Surrogate-model predictions

Crystal; Method; Remark; Work of separation W_sep [J m⁻²]
orthorhombic SrGd2O4(001)/fluorite CaF2(111); surrogate r2SCAN+rVV10; -; 0.7
cubic LaZn(100)/orthorhombic CsO(011); surrogate r2SCAN+rVV10; this method failed a lab check: work of separation; 0.3
bcc Mo(110)/monoclinic In2Ge2O7(010); surrogate r2SCAN+rVV10; this method failed a lab check: work of separation; 2.3
tetragonal YB4(100)/orthorhombic W2C(101); surrogate r2SCAN+rVV10; -; 3.9